Ni7Se (Fm-3m, #225) / ML-PBEsol / bulk modulus 202 GPa
ML BiOBr in contact with Bi (01-12) / ML-r2SCAN+rVV10 / unrelaxed work of separation 0.25 J/m²
KNa3Zr2Se6 (C2/m) / ML-r2SCAN / mean electron effective mass 1.09 electron masses
monolayer SnS2 on Zn(0001) / ML-r2SCAN+rVV10 with HSE06 band edges (remark: this method failed a lab check) / electron barrier 0.16 eV
Sc3AlC3(100) surface (Pnma, #62) / ML-r2SCAN / surface energy 1.64 J/m²
Pd(001) on PbO(001) (litharge structure) / ML-r2SCAN+rVV10 with HSE06 band edges / electron barrier 0.94 eV
Ac2Te2O7 (Fd-3m, #227) / ML-HSE06 / predicted band gap 1.70 eV
Ac3Au3As4 (I-43d, #220) / ML-HSE06 / predicted band gap 0.93 eV
amorphous zinc magnesium oxide (Mg/(Zn+Mg) = 0.14) / ML-r2SCAN+rVV10 (remark: a learned potential made the glass) / Young's modulus 91 GPa
CBi2(001) surface (P2/m, #10) / ML-r2SCAN / adsorption energy of O by r2SCAN 1.27 eV
Ba2Bi2O5 (P21/c, #14), point defect Te(Bi) / an ML model of the study of a defect (r2SCAN, against HSE06's band edges) (remark: further charges may be stable) / defect's formation energy in mid-gap, under the growth that favours it 0.47 eV
NaRuO2 (P63/mmc, #194) / ML-r2SCAN (remark: without LO-TO splitting) / highest zone-center phonon frequency 611 cm⁻¹
Bi2CrS4 (P-1, #2) / ML-r2SCAN+rVV10 / shear modulus 17.2 GPa
amorphous Ta34Co40Si26 / ML-r2SCAN (remark: a learned potential made the glass; the modulus is about 15% above a fully relaxed glass's) / Young's modulus 201 GPa
Cs2K3PuO6(10-17) surface (R3, #146), from the bulk band edges / ML-r2SCAN / ionization potential 3.24 eV
VSiTcW7 (P4mm, #99) / ML-r2SCAN / bulk modulus 301 GPa
ML BiOBr in contact with Ta (111) / ML-r2SCAN+rVV10 with HSE06 band edges (remark: this method failed a lab check) / electron barrier -0.71 eV
GaN (0001) with a LaSi2 overlayer / ML-r2SCAN / interface energy 0.67 J/m²
KGa23O34 (Amm2, #38) / ML-HSE06 / static dielectric constant 12.6
a-Ti-In-Y-O-N (cation ratio Ti:In:Y = 52:31:17, N/(N+O) = 0.17) / ML-r2SCAN+rVV10 (remark: a learned potential made the glass) / formation energy -2.74 eV/atom
a-Ge–Si–Sb–Se (19 at.% Ge, 13 at.% Si, 28 at.% Sb and 40 at.% Se) / ML-r2SCAN (remark: a learned potential made the glass) / static dielectric constant 17.9
LaZr2N3 (P-3m1, #164) / ML-r2SCAN+rVV10 / formation energy -1.88 eV per atom
GaY8 (C2/m) / ML-r2SCAN / bulk modulus 42.6 GPa
Mo3Ge on ZnSe(110) / ML-r2SCAN / interface energy 1.63 J/m²